Estimates, from a fitted model

# ML-estimated highest phonon frequency [cm-1]
As7 Ba2 Mn12, 276
copper titanate (Pmma), 812
Mg2As0.05P1.95O7, 1218
Cl1 O1 Rh1, 602
Cu1 S4 Tm2, 351
Tl0.846Ag0.094Mo3Se3, 327
Br3 Cs1 Zn1, 230
Mg0.48Ba0.52O, 596